Compound, Symmetry, Case, Functional, Remark, Result
VCoSi/β-Ga2O3(-201) interface, -, -, ML-r²SCAN, -, interfacial energy 1.00 J m⁻²
Mo3CoP4, "P-6m2, no. 187", -, ML-r2SCAN+rVV10, -, bulk modulus K 224 GPa
Ca0.5Pb0.5HfO3/KTaO3 heterojunction on La0.5Bi0.5In0.5Y0.5O3(001), -, -, an ML model of a dielectric-dependent hybrid + SOC, this method failed a lab check, barrier height for electrons going from Ca0.5Pb0.5HfO3 to KTaO3 -1.74 eV
ScNS, Pca21, "(100) surface, from the bulk band edges", ML-r²SCAN, -, valence band maximum below the vacuum level 4.83 eV
NaKTe, "Pnma, no. 62", Sb-for-Te substitution (Sb_Te), "an ML model of the study of a defect (r2SCAN+rVV10, against HSE06's band edges)", further charges may be stable, "E_form (mid-gap Fermi level, growth conditions favoring the defect) 0.64 eV"
Ra2SrOsO6, "I4/m, no. 87", -, ML-r²SCAN, -, bare plasma frequency ωpl 1.12 eV
Ca3Nb2O8, "R-3m, no. 166", -, ML-r²SCAN, -, electron band mass 0.77 m0
Tm2CuAc4O10, Cm, -, ML-HSE06, 4f levels left out, estimated bandgap energy 3.19 eV
(0001) K3LaAs2 surface, "P-3m1, no. 164", from the bulk band edges, ML-HSE06, -, valence band maximum below the vacuum level 1.88 eV
Bi, "R-3m, no. 166", dilute limit of Se doping, ML-r2SCAN+rVV10, -, solution energy relative to the elemental solute -0.08 eV
ZnGe4N6, Pnma, "Ge and N on each other's sites, charge: 0", ML-r2SCAN+rVV10, -, formation energy of a close antisite pair 5.86 eV
"crystalline W3Ga/ZrO2 gate stack, with 4.5 interfacial O atoms per nm²", -, -, ML-r²SCAN, a learned potential made the glass; this method failed a lab check, effective work function of the metal on the dielectric 4.29 eV
amorphous Ti78As22 oxide, -, -, ML-r²SCAN, a learned potential made the glass, per-atom formation energy -2.56 eV per atom
Co4Si8Ni9Ru3, Pmmm, -, ML-r²SCAN, -, formation enthalpy -0.45 eV per atom
amorphous Si42Ti41Co13Zr4 oxide, -, -, ML-r2SCAN+rVV10, a learned potential made the glass, energy of formation ΔEf -3.00 eV per atom
crystalline W3Os/Al2O3 gate stack, -, -, ML-r²SCAN, a learned potential made the glass, unrelaxed interfacial separation energy per unit area 2.48 J m⁻²
K5(O2)Br3, P4/mbm, -, ML-HSE06, -, estimated bandgap energy 3.27 eV
amorphous Sb12Se67Te21, -, -, ML-r2SCAN+rVV10, a learned potential made the glass, modulus of elasticity 16.2 GPa
(10-11) SbHg2O6 surface, "P-31m, no. 162", -, ML-r2SCAN+rVV10, -, work function 6.72 eV
O8H22I4N2Pb, P21/c, -, ML-r2SCAN+rVV10, -, electron band mass 0.47 m0
orthorhombic Na2S5(110)/cubic Ge(111) junction, -, -, ML-r2SCAN+rVV10, this method failed a lab check, ideal work of separation 0.79 J m⁻²
Mg2SnO4, Pnma, -, ML-r2SCAN+rVV10, -, electron band mass 0.37 m0
SrLa2Cu6, "Amm2, no. 38", -, ML-r²SCAN, -, estimated bandgap energy 0.00 eV
Ti4Al3Fe9H11, "Fmm2, no. 42", -, ML-r²SCAN, -, formation enthalpy -0.17 eV per atom
Sc2CN, "R-3m, no. 166", -, ML-r²SCAN, -, estimated bandgap energy 0.00 eV
NaLaBr4, "P2/c, no. 13", -, ML-r2SCAN+rVV10, -, formation enthalpy -2.08 eV per atom
Y3Ti3Fe3O13, "I4/mcm, no. 140", -, ML-HSE06, -, high-frequency dielectric constant 5.15
CoSi2(111)/1L-GaS junction, -, -, ML-r2SCAN+rVV10 with HSE06 band edges, this method failed a lab check, n-type SBH 1.58 eV
(151) GeW surface, "Cmmm, no. 65", -, an ML model of the study of adsorption in HSE06 (starting from r2SCAN's structures), -, E_ads of CO (HSE06) -1.68 eV
crystalline TcSi/ZrO2 gate stack, -, -, ML-r²SCAN, a learned potential made the glass, unrelaxed interfacial separation energy per unit area 1.64 J m⁻²
Ba2AsSbO6, "C2/c, no. 15", -, ML-GW (G0W0@r2SCAN), -, estimated bandgap energy 4.72 eV
Y3IrSi2, Pnma, -, ML-r²SCAN, -, G 44.5 GPa